Estimated by a model fitted to DFT

| compound | method | remark | work of separation [J/m²] |
|---|---|---|---|
| hexagonal Nb₅N₆ (0001) on top of cubic Cs₂GeF₆ (111) | ML-r2SCAN+rVV10 | this method failed a lab check: work of separation | 0.8 |